film of a-Ti0.7Hf0.3O2 on 4H-SiC; ML-r2SCAN with hybrid band edges (remark: a learned potential made the glass; this method failed a lab check); electron barrier: -0.2 eV
film of a-Sn0.6P0.4O2.2 on gallium nitride; ML-r2SCAN with hybrid band edges (remark: a learned potential made the glass; this method failed a lab check); electron barrier: 0.3 eV
amorphous Ga0.8Ti0.2O2 on 3C-SiC; ML-r2SCAN with hybrid band edges (remark: a learned potential made the glass; this method failed a lab check); electron barrier: 0.7 eV
film of a-Nb0.8Zr0.2O2.4 on germanium; ML-r2SCAN with hybrid band edges (remark: a learned potential made the glass; this method failed a lab check); electron barrier: 1.2 eV
amorphous B0.8Si0.2O1.6 on 4H-SiC; ML-r2SCAN with hybrid band edges (remark: a learned potential made the glass; this method failed a lab check); electron barrier: 3.7 eV
film of a-Si0.7Ta0.3O1.31N0.56 on gallium arsenide; ML-r2SCAN with hybrid band edges (remark: a learned potential made the glass; this method failed a lab check); electron barrier: 1.8 eV
film of a-Y0.9La0.1O1.29N0.14 on 4H-SiC; ML-r2SCAN with hybrid band edges (remark: a learned potential made the glass; this method failed a lab check); electron barrier: -0.1 eV
film of a-AlO1.29N0.14 on silicon; ML-r2SCAN with hybrid band edges (remark: a learned potential made the glass; this method failed a lab check); electron barrier: 1.4 eV